ML-r²SCAN+rVV10 with HSE06 band edges gives SrHCl (001) [P4/nmm] on an InN (11-20) [P6_3mc] substrate a valence offset (film less substrate) of -1.19 eV.
ML-r²SCAN+rVV10 with HSE06 band edges predicts that Ba3Nb2O8 (01-12) [R-3m] on a LaAlO3 (100) [Pm-3m] substrate has a valence offset (film less substrate) of -0.67 eV.
ML-r²SCAN+rVV10 with HSE06 band edges predicts that Fm-3m NaF(100) on P-3m1 SnS2(0001) has a valence offset (film less substrate) of -1.19 eV.
ML-r²SCAN+rVV10 with HSE06 band edges gives RbLaSe2 (11-20) [R-3m] on a SrZn2P2 (0001) [P-3m1] substrate a valence offset (film less substrate) of -1.21 eV.
ML-r²SCAN+rVV10 with HSE06 band edges gives Fm-3m RaF2(110) on Fd-3m C(100) a valence offset (film less substrate) of -1.63 eV.
ML-r²SCAN+rVV10 with HSE06 band edges gives BeS (110) [F-43m] on a CeO2 (111) [Fm-3m] substrate a valence offset (film less substrate) of 1.53 eV.
ML-r²SCAN+rVV10 with HSE06 band edges predicts that OsSb2 (110) [Pnnm] on a CuBSe2 (101) [I-42d] substrate, lattice match 2 has a valence offset (film less substrate) of -0.09 eV.
ML-r²SCAN+rVV10 with HSE06 band edges predicts that I41/amd GdVO4(110) on P21/c TaON(100) (remark: 4f levels left out) has a valence offset (film less substrate) of -1.59 eV.
ML-r²SCAN+rVV10 with HSE06 band edges gives MgSiN2 (100) [Pna2_1] on a ZrO2 (001) [P4_2/nmc] substrate a valence offset (film less substrate) of 1.79 eV.
ML-r²SCAN+rVV10 with HSE06 band edges gives CuGaSe2 (110) [I-42d] on a SnO2 (110) [P4_2/mnm] substrate a valence offset (film less substrate) of 2.76 eV.
ML-r²SCAN+rVV10 with HSE06 band edges gives Cs2O (0001) [R-3m] on a BiVO4 (010) [C2/c] substrate a valence offset (film less substrate) of 2.45 eV.
ML-r²SCAN+rVV10 with HSE06 band edges predicts that AlSb (110) [F-43m] on a MgAl2O4 (110) [Fd-3m] substrate has a valence offset (film less substrate) of 4.19 eV.